Values estimated by a neural network for real and hypothetical materials (not calculations).

compound, space group, method, optical dielectric constant
ordered Mg0.5Cd0.5As2, #14, ML-r2SCAN and r2SCAN+rVV10, 10.4